According to ML-r2SCAN+rVV10, melt-quenched amorphous Si0.42Al0.37Y0.14B0.07O0.77N0.63 (remark: a learned potential made the glass) has a formation energy of -2.26 eV/atom.